compound  symmetry  case  method  result
Ga2Se5  Pmn21  at 300 K  ML-r2SCAN+rVV10  phonon thermal conductivity of the isotopically pure crystal 3.00 W m-1 K-1
Mg3V2O8  R-3m  temperature: 300  ML-DFT-r2SCAN  mean κ_lat at 300 K with no phonon–isotope scattering (r2SCAN phonon BTE) 10.0 W m-1 K-1
K2Ca2AsP  P-3m1  at 300 K  ML-DFT-r2SCAN  phonon thermal conductivity of the isotopically pure crystal 1.65 W m-1 K-1
Sr2ZnAsN  P21/m  at 300 K  ML-r2SCAN+rVV10  phonon thermal conductivity of the isotopically pure crystal 4.1 W m-1 K-1
K5InTe4  Pbca  temperature: 300  ML-r2SCAN+rVV10  mean κ_lat at 300 K with no phonon–isotope scattering (r2SCAN phonon BTE) 0.32 W m-1 K-1
C16H12O10  P-1  at 300 K  ML-DFT-r2SCAN  phonon thermal conductivity of the isotopically pure crystal 1.74 W m-1 K-1
langasite-type Ca3Al3NbSi2O14  -  at 300 K  ML-DFT-r2SCAN  phonon thermal conductivity of the isotopically pure crystal 1.70 W m-1 K-1
CsTlBaSiTe4  C2/c  -  ML-DFT-r2SCAN  mean κ_lat at 300 K with no phonon–isotope scattering (r2SCAN phonon BTE) 0.240 W m-1 K-1
Mg3P2O8  Cmce  -  ML-DFT-r2SCAN  mean κ_lat at 300 K with no phonon–isotope scattering (r2SCAN phonon BTE) 9.8 W m-1 K-1
CdZnSe2  R3m  at 300 K  ML-r2SCAN+rVV10  phonon thermal conductivity of the isotopically pure crystal 5.8 W m-1 K-1
CaIn2Te2Se2  Cccm  at 300 K  ML-r2SCAN+rVV10  phonon thermal conductivity of the isotopically pure crystal 0.83 W m-1 K-1
Bi4CdS7  Cm  temperature: 300  ML-r2SCAN+rVV10  mean κ_lat at 300 K with no phonon–isotope scattering (r2SCAN phonon BTE) 0.98 W m-1 K-1
RbNb3O8  P21/m  -  ML-r2SCAN+rVV10  mean κ_lat at 300 K with no phonon–isotope scattering (r2SCAN phonon BTE) 2.09 W m-1 K-1
RbNdS2  R-3m  at 300 K  ML-r2SCAN+rVV10  phonon thermal conductivity of the isotopically pure crystal 3.9 W m-1 K-1
Cu2ZnO3  Pmmn  -  ML-DFT-r2SCAN  mean κ_lat at 300 K with no phonon–isotope scattering (r2SCAN phonon BTE) 11.0 W m-1 K-1
Pr2Cu2O5  Pbam  at 300 K  ML-DFT-r2SCAN  phonon thermal conductivity of the isotopically pure crystal 2.59 W m-1 K-1
Rb2ZnSnTe4  I-42m  -  ML-r2SCAN+rVV10  mean κ_lat at 300 K with no phonon–isotope scattering (r2SCAN phonon BTE) 1.30 W m-1 K-1
Sr3P14  P21/c  temperature: 300  ML-r2SCAN+rVV10  mean κ_lat at 300 K with no phonon–isotope scattering (r2SCAN phonon BTE) 0.58 W m-1 K-1
KHoZnTe3  Cmcm  -  ML-r2SCAN+rVV10  mean κ_lat at 300 K with no phonon–isotope scattering (r2SCAN phonon BTE) 1.14 W m-1 K-1
Y4FeSe3S3O  C2/c  at 300 K  ML-DFT-r2SCAN  phonon thermal conductivity of the isotopically pure crystal 1.06 W m-1 K-1
AgRhS2  P-4  at 300 K  ML-r2SCAN+rVV10  phonon thermal conductivity of the isotopically pure crystal 2.19 W m-1 K-1
Ta5NbIr4Pt2Al4Sb2  P-1  at 300 K  ML-DFT-r2SCAN  phonon thermal conductivity of the isotopically pure crystal 16.5 W m-1 K-1
Sr6Fe3Cl2O9F  P2  at 300 K  ML-r2SCAN+U+rVV10  phonon thermal conductivity of the isotopically pure crystal 2.16 W m-1 K-1
BaHgAsF  P4/nmm  at 300 K  ML-DFT-r2SCAN  phonon thermal conductivity of the isotopically pure crystal 1.90 W m-1 K-1
NiSn2F6  P-3  at 300 K  ML-r2SCAN+U  phonon thermal conductivity of the isotopically pure crystal 1.36 W m-1 K-1
Mg2CaZnO4  I-42m  -  ML-DFT-r2SCAN  mean κ_lat at 300 K with no phonon–isotope scattering (r2SCAN phonon BTE) 20.5 W m-1 K-1
SrMnF6  Fm-3m  at 300 K  ML-r2SCAN+U  phonon thermal conductivity of the isotopically pure crystal 1.98 W m-1 K-1
MgSiO3  C2/c  -  ML-DFT-r2SCAN  mean κ_lat at 300 K with no phonon–isotope scattering (r2SCAN phonon BTE) 10.6 W m-1 K-1
KMn2AlTe4  P3121  temperature: 300  ML-DFT-r2SCAN  mean κ_lat at 300 K with no phonon–isotope scattering (r2SCAN phonon BTE) 0.70 W m-1 K-1
InV7O12  P21/c  -  ML-DFT-r2SCAN  mean κ_lat at 300 K with no phonon–isotope scattering (r2SCAN phonon BTE) 4.1 W m-1 K-1
Cs2Ag2HfSe4  P42/mcm  temperature: 300  ML-r2SCAN+rVV10  mean κ_lat at 300 K with no phonon–isotope scattering (r2SCAN phonon BTE) 0.73 W m-1 K-1
C20H11ClN2O2  P-1  at 300 K  ML-DFT-r2SCAN  phonon thermal conductivity of the isotopically pure crystal 1.78 W m-1 K-1